ML estimates for materials that may not exist (not calculations).

Within ML-DFT-r2SCAN, KInS2 [I4/mcm, No. 140] is found to have a high-frequency dielectric constant ε∞ (r2SCAN) of 4.5.